Estimates, from a fitted model

For each compound: ML-estimated formation enthalpy [eV/at.]; ML-estimated Debye temperature θ_D [K]; ML-estimated melting point [K]
TePd3Rh3 = -0.13 281 1471
GaClO (Pmmn) = -1.89 296 1061
NbAg3I2O7 = -1.02 202 930
RbAuI4 = -0.63 97.8 605
magnesium peroxide = -2.08 816 1713
CoH2SeO5 = -1.05 359 776
Au7La2 = -0.61 156 1522
Ho8Al21 (I41/a) = -0.46 405 1547
NiCs2O2 = -1.34 160 1043
Cd3MgO4 = -1.75 402 1812
Zn0.6Mn2.4O4 = -2.01 491 1708
SmRbS4 = -1.46 249 1248
MnBaI2Cl2 = -1.86 154 875
RbCu2Te2 (I4/mmm) = -0.51 169 1003
thallium tribromide = -0.58 104 427
InH5O4 = -1.26 416 785
OsS = -0.29 335 1935
MoBa3O6 (R-3) = -2.79 263 1912
EuLiO2 = -2.95 392 1915
NbMg2 = 0.02 358 1320
Bi3Sm5 = -0.94 178 2051
WCe4 = 0.03 147 982
LuSr2NaRb2Br10 = -2.21 143 919
FeAg = 0.25 276 1327
Ba2NiO3 = -2.35 298 1848
FeLa = 0.02 187 1125
LaHSO = -2.32 285 1222
Eu2Si2O7 = -3.37 429 1901
samarium orthoantimonate = -2.66 427 2006
Ge3La = -0.58 288 1374
DyFO = -4.22 403 2429
Au2Pd = -0.09 206 1431